Cu₃TaTe₂S₂ (Cmm2, No. 35) / ML-DFT (r2SCAN) / ⟨ωph⟩ 167 1/cm
AgRhIrO₆ (Pmn2₁, No. 31) / ML-r²SCAN+U / transport spin polarisation -11 %